# Approximate values from a learned model (not calculations)

Compound & Symmetry & System & Theory & Remark & Result \\
\hline
Fm-3m PbTe(100) on Pbam PbZrO3(001) & - & - & ML-r2SCAN+rVV10 with HSE06 band edges & - & barrier height for holes going from PbTe to PbZrO3 1.93 eV \\
BaAg2Sn & Fm-3m, #225 & - & ML-DFT (r2SCAN) & - & bulk modulus 47.5 GPa \\
Ca2CoNb2O8 & C2/c, #15 & (1 1 -1)-oriented surface, from the bulk band edges & ML-r2SCAN+U & - & valence band maximum below the vacuum level 4.95 eV \\
Sc2Sn3TeO12 & Cmmm, #65 & (0 1 0)-oriented surface, from the bulk band edges & ML-DFT (r2SCAN) & - & valence band maximum below the vacuum level 8.01 eV \\
HfSi2 on GaP(001) & - & - & ML-DFT (r2SCAN) & - & interfacial energy σ 0.25 J/m² \\
cubic SrHg(100)/hexagonal AuSn(10-11) & - & - & ML-r2SCAN+rVV10 & this method failed a lab check & work of separation (WoS) 1.94 J/m² \\
Co(0001) on a LiYF4(101) (scheelite structure) substrate & - & - & ML-r2SCAN+rVV10 with HSE06 band edges & - & Schottky barrier height for electrons 4.26 eV \\
KLiV2Si4O12 & P-1, #2 & - & ML-r2SCAN+U & - & hole effective mass 20.8 m0 \\